Estimated by a model fitted to DFT

At the ML-estimated r²SCAN+rVV10 level, a cubic Nb₃Sn(100)/hexagonal Dy(0001) junction shows an ideal work of separation of 2.96 J/m².
At the ML-estimated r²SCAN+rVV10 level, a cubic NaCl(110)/rhombohedral InF₃(011̄2) junction shows an ideal work of separation of 0.97 J/m².